ML estimates for real and hypothetical materials.

At the ML-DFT (r2SCAN) level, CaAgAuGe2 (calcium silver gold germanide) (No. 190) shows an unscreened plasma frequency of 4.9 eV.
At the ML-DFT (r2SCAN) level, V2GaO2 (vanadium gallium oxide) (No. 12) shows an unscreened plasma frequency of 2.4 eV.
At the ML-DFT (r2SCAN) level, the Ta-Nb-Pd compound TaNb6Pd (No. 200) shows an unscreened plasma frequency of 3.6 eV.
According to ML-DFT (r2SCAN), the Ni-Fe-W compound Ni5FeW4 (No. 65) has an unscreened plasma frequency of 3.9 eV.
According to ML-DFT (r2SCAN), the Pd-Sn compound Pd3Sn (No. 12) has an unscreened plasma frequency of 2.8 eV.
According to ML-DFT (r2SCAN), Mo10Co2MgSe10S6 (No. 74) has an unscreened plasma frequency of 0.7 eV.
According to ML-r2SCAN+rVV10, Cu5InSe2 (copper indium selenide) (No. 139) has an unscreened plasma frequency of 3.5 eV.
At the ML-r2SCAN+rVV10 level, SrBiAs (strontium bismuth arsenide) (No. 11) shows an unscreened plasma frequency of 2.8 eV.
According to ML-DFT (r2SCAN), Pb14ZrSn (P-6m2) has an unscreened plasma frequency of 4.5 eV.
According to ML-DFT (r2SCAN), Ti2Ni9Zn (P4/mmm) has an unscreened plasma frequency of 2.8 eV.
At the ML-DFT (r2SCAN) level, the Sc-In-Pt-Au compound ScIn16Pt7Au40 (No. 162) shows an unscreened plasma frequency of 4.7 eV.
According to ML-DFT (r2SCAN), La4Zn8Co3Ir9 (I4/mcm) has an unscreened plasma frequency of 2.1 eV.
According to ML-DFT (r2SCAN), Pt3PdCo2FeMg8 (No. 63) has an unscreened plasma frequency of 3.6 eV.
At the ML-DFT (r2SCAN) level, Ta11NbN12 (tantalum niobium nitride) (No. 155) shows an unscreened plasma frequency of 2.1 eV.
According to ML-DFT (r2SCAN), the Mg-Ag-Au compound MgAgAu6 (No. 8) has an unscreened plasma frequency of 7.3 eV.
At the ML-DFT (r2SCAN) level, Y3Rh7Si4 (yttrium rhodium silicide) (No. 12) shows an unscreened plasma frequency of 2.7 eV.
According to ML-DFT (r2SCAN), the Sc-Pd-K-In compound ScPdKIn (No. 216) has an unscreened plasma frequency of 4.4 eV.
At the ML-DFT (r2SCAN) level, Nb21TiTa7Ge3O48 (No. 4) shows a r2SCAN plasma frequency of 0.7 eV.
At the ML-DFT (r2SCAN) level, V4AgSbPt18 (No. 44) shows an unscreened plasma frequency of 2.7 eV.
At the ML-DFT (r2SCAN) level, the Pd-Mo-Mn compound Pd3Mo2Mn2 (No. 12) shows an unscreened plasma frequency of 2.8 eV.
At the ML-DFT (r2SCAN) level, the Co-Pd-Pt compound Co21Pd3Pt8 (No. 123) shows an unscreened plasma frequency of 5.4 eV.
At the ML-DFT (r2SCAN) level, V5Ge3 (I4/mcm) shows an unscreened plasma frequency of 1.7 eV.
According to ML-DFT (r2SCAN), Fe6Ge2SbRu3 (Cm) has an unscreened plasma frequency of 3.5 eV.
According to ML-DFT (r2SCAN), BaSr3Ca4Ga8 (Cmcm) has an unscreened plasma frequency of 2.2 eV.